## BiSbS3 (Pnma, No. 62), (001) surface
ML-r2SCAN results
surface energy γ: 0.13 J/m2

## LaInH4 (P4/mmm, No. 123)
ML-r2SCAN results
B_0: 55 GPa

## Sc3As2S2O7 (P-1, No. 2), V_O
ML-r2SCAN+rVV10 with HSE06 band edges results
remark: further charges may be stable
(+1/0) thermodynamic transition level above the valence band edge: 1.17 eV

## Al2WO6 (P21/m, No. 11)
ML-r2SCAN results
average lattice thermal conductivity κ_L at 300 K without isotope scattering (Boltzmann transport equation, r2SCAN): 14.7 W m⁻¹ K⁻¹

## AgSe glass (atomic ratio Ag:Se = 3:97)
ML-r2SCAN with HSE06's shift results
remark: a learned potential made the glass; this method failed a lab check
estimated Tauc gap: 1.24 eV

## interface between RuNi and amorphous ZrO2
ML-r2SCAN results
remark: a learned potential made the glass
unrelaxed W_sep: 2.01 J/m2

## junction between CdSeTe (Te content 62.5%) and InAlAs (In content 81.25%) grown on In0.0625Ga0.9375Sb(001)
ML-HSE06 + SOC results
remark: this method failed a lab check
band offset CBM(second layer) − CBM(first layer): -0.40 eV

## TiGe2O6 (C2/c, No. 15), Al_Ti
ML-r2SCAN with HSE06 band edges results
remark: further charges may be stable
(0/-1) thermodynamic transition level above the valence band edge: 1.66 eV